Neural-network predictions (not simulated directly):

With ML-r2SCAN meta-GGA, we obtain for melt-quenched amorphous Hf-Al-B-O (cation ratio Hf:Al:B = 35:35:30) (remark: a learned potential made the glass) a zero-frequency dielectric constant of 11.
Calculations on Sc3Sn (I-4) with ML-r2SCAN meta-GGA yield a K0 of 68 GPa.
Calculations on MnNi (Pnma) with ML-r2SCAN meta-GGA yield a plasma frequency of 3.8 eV.
Calculations on single-layer Sb2Te3 in contact with CoSi2(110) with ML-r²SCAN+rVV10 with HSE06 band edges (remark: this method failed a lab check) yield an n-type Schottky barrier of -0.1 eV.
With ML-r²SCAN+rVV10, we obtain for the cubic CdSe(110)/monoclinic HfSe3(001) interface (remark: this method failed a lab check) a work of separation per unit area of 0.2 J m-2.
Calculations on MgAu6Sn (001) (P4/mmm) with ML-r2SCAN meta-GGA yield an E_vac − EF of 4.7 eV.
With ML-r2SCAN meta-GGA, we obtain for KInZrO4 (Pmc2_1) a K0 of 111 GPa.
Calculations on substitutional Rb on the Ba site (Rb_Ba) in Ba2VN3 (Cmce) with ML-DD-RSH-CAM (remark: further charges may be stable) yield a (0/1-) thermodynamic transition level above the valence band edge of 0.6 eV.
With ML-r²SCAN with HSE06 band edges, we obtain for an ErAs contact to diamond(110) (remark: this method failed a lab check; 4f levels left out) an n-type Schottky barrier of 4.1 eV.
With ML-r²SCAN+rVV10, we obtain for melt-quenched amorphous Y-Sc-Ta-O (cation ratio Y:Sc:Ta = 56:38:6) (remark: a learned potential made the glass) a tensile modulus of 122 GPa.
Calculations on Y3Ni6Cu2 (Im-3m) with ML-r²SCAN, quasi-harmonic to first order yield a r²SCAN orientation-averaged coefficient of linear thermal expansion at 300 K of 13 ppm/K.
With ML-r2SCAN meta-GGA, we obtain for Y6ON2 (001) (P4_2/mnm) an E_vac − EF of 3.1 eV.
Calculations on CaAg2SnCl6 (R-3) with ML-r²SCAN+rVV10 yield an effective mass (holes) of 2.4 m_e.
With ML-r2SCAN meta-GGA, we obtain for CeO2 (111) (Pa-3) an ionization energy of 6.6 eV.
With ML-r²SCAN with HSE06 band edges, we obtain for a Ti3Ga contact to AlGaSb2(001) (remark: this method failed a lab check) an n-type Schottky barrier of 0.5 eV.
With ML-r2SCAN meta-GGA, we obtain for Na4Rh3VS8 (P2_1/c) an estimated VBM–CBM gap of 0.6 eV.
Calculations on the Zn0.0625Cd0.9375S0.0625Se0.9375/In0.3125Al0.125Ga0.5625Sb heterojunction, strained to InAs (001) with ML-HSE06 + spin-orbit coupling (remark: this method failed a lab check) yield an electron barrier from Zn0.0625Cd0.9375S0.0625Se0.9375 into In0.3125Al0.125Ga0.5625Sb of 0.7 eV.
Calculations on CaSn0.25Ti0.75O3/NaTa0.25Sb0.75O3 on PbTiO3(001) with an ML model of a dielectric-dependent hybrid + spin-orbit coupling (remark: this method failed a lab check) yield an electron barrier from CaSn0.25Ti0.75O3 into NaTa0.25Sb0.75O3 of -0.6 eV.
With ML-r²SCAN with HSE06 band edges, we obtain for a HfW2 contact to AlN(000-1) (remark: this method failed a lab check) an n-type Schottky barrier of 1.2 eV.
Calculations on Co2NiO4 (C2/c) with ML-r²SCAN+U+rVV10 yield a K0 of 207 GPa.
With an ML model of a learned potential, we obtain for melt-quenched amorphous Si-Al-O (cation ratio Si:Al = 54:46) a dens. of 2.4 g cm⁻³.
Calculations on C12H7N3OSe (Cc) with ML-r²SCAN+rVV10 yield an estimated VBM–CBM gap of 2.0 eV.
With ML-HSE06 hybrid DFT, we obtain for LaY2Ta4BiO16 (C2) an ε∞ of 4.6.
Calculations on an amorphous SiO2/HfO2 stack with an oxide layer whose cations are 75% promethium and 25% molybdenum with ML-r2SCAN meta-GGA (remark: a learned potential made the glass; this method failed a lab check; the HfO2 is largely crystalline) yield a threshold voltage shift of -0.42 V.